| formula | symmetry | method | result |
|---|---|---|---|
| Os solute in Mo at 600 K | - | ML-DFT (r2SCAN) | GB segregation free energy -0.90 eV |
| CaSc2O4 | Pnma | ML-DFT (r2SCAN) | bulk modulus B0 155 GPa |